Estimates, from a fitted model

# ML-estimated band gap [eV]; ML-estimated static dielectric constant ε_s; ML-estimated high-frequency permittivity; ML-estimated formation enthalpy [eV/atom]; ML-estimated volume per atom [Å³ per atom]
Al0.08ZnGa5.92Pb5S15 = 2.4, 22.9, 6.7, -0.77, 23.5
Y4Ti3O12 = 3.8, 48.2, 4.90, -3.69, 11.66
SrSiHgS4 = 3.2, 13.0, 5.3, -1.16, 23.9
KCl0.58Br0.42 = 7.6, 4.82, 2.28, -2.17, 33.0
La2Dy2Tm2S9 = 2.2, 18.8, 6.6, -2.38, 23.3
Cs2Cd0.2Hg5.8S7 = 1.6, 16.1, 6.0, -0.54, 27.6
K3Sb2Br2.81I6.19 = 2.1, 16.4, 5.1, -0.99, 40.9
BaNa2In2HgS6 = 2.7, 12.3, 5.00, -1.14, 25.4
NaCd2H6IO5 = 3.8, 8.1, 3.03, -1.19, 12.79
Ba0.93Y0.07O [P63mc] = 4.3, 33.3, 3.83, -2.93, 20.9
Nd2Se0.75Te2.25 = 1.1, 20.6, 10.6, -1.79, 30.9
AlCd2AgS4 [I-42m] = 2.5, 8.3, 5.0, -0.82, 22.9
CrGe0.97As0.03Te3 = 0.37, 16.0, 13.4, -0.28, 27.4
Ge0.97Ru0.03O2 = 4.1, 10.6, 3.41, -1.93, 11.40
Gd0.2Bi0.8LuO3 = 3.1, 31.5, 4.99, -2.78, 14.59
Cu3SO0.2772N0.1188 = 1.8, 13.3, 8.4, -0.23, 14.46
Zn2STe = 2.5, 9.7, 6.3, -0.79, 23.6
Na0.97Tl0.03BiS2 = 1.0, 53, 8.8, -0.75, 24.1
Ge0.08Pb0.92Se = 0.23, 259, 22.7, -0.48, 28.4
NiS0.08O0.92 = 3.1, 12.8, 5.7, -1.21, 9.47
O4H19Li19Hg7N4S19 = 2.6, 9.4, 3.94, -0.78, 15.00
ZrCs5AlAs4 = 1.3, 11.3, 6.0, -0.77, 36.8
SmCd3InTe6 = 1.1, 15.9, 9.1, -0.72, 32.2
CsGaClF [P4/nmm] = 3.5, 9.8, 3.25, -2.02, 27.3
Li1.17ZnCu0.83SnS4 = 2.0, 9.0, 5.5, -0.86, 20.6
SrTe0.4Se0.6 = 3.6, 9.6, 5.01, -2.20, 32.8
Cu0.5737Ag0.1013Ga0.62Ge0.365S2 = 2.3, 9.5, 6.3, -0.65, 19.92
CuBi(BaS3)2 = 1.0, 22.2, 8.0, -1.13, 25.0
NaZnAgS2 = 2.4, 12.0, 5.2, -0.81, 20.3
In2Ba0.08Hg0.92Te4 = 1.0, 14.5, 9.6, -0.39, 34.3
K2TiSn3O9 [P63/m] = 3.6, 15.1, 3.47, -2.25, 14.36
Sr0.08Fe0.92Cu2SiS4 = 2.0, 10.1, 6.9, -0.68, 18.36